# Values estimated by a neural network for real and hypothetical materials (not first-principles results)

Formula; Symmetry; Method; Electrical resistivity at 300 K [micro-ohm cm]
PmNdSi₄Sn₄; P-4m2, tetragonal; ML-r²SCAN; 28.0
AlIn4; Imma; ML-r²SCAN; 15.3
Sr₂Zr₆VC₂S₁₁; P1, triclinic; ML-GGA-PBEsol; 178
LaPt₂Ga; Fm-3m, cubic; ML-r²SCAN; 62
CaLa₂Rh; R3m, rhombohedral; ML-GGA-PBEsol; 61
LaPt8; I4/mmm; ML-r²SCAN; 21.7
Co6P2Pd6N; Cmmm; ML-r²SCAN; 34.4
Ca₃Fe₂Ge₇; Cmmm, orthorhombic; ML-GGA-PBEsol; 85
NbNi₂SnPt₆Au; C2/m, monoclinic; ML-r²SCAN; 26.2
Zr3BS2; P63/mmc; ML-r²SCAN; 25.2
Co₄IrGa₅; P4/mmm, tetragonal; ML-r²SCAN; 9.4
Zr₇GeB₁₄; P-6, hexagonal; ML-r²SCAN; 14.4
Sr₃Ca₃Zn₄; R3c, rhombohedral; ML-r²SCAN; 63
CoNi3; P42/mnm; ML-r²SCAN; 2.69
Mg₅Mn₃Zn₁₈; Immm, orthorhombic; ML-r²SCAN; 36.6
BaAg₅In₇; Imm2, orthorhombic; ML-r²SCAN; 23.0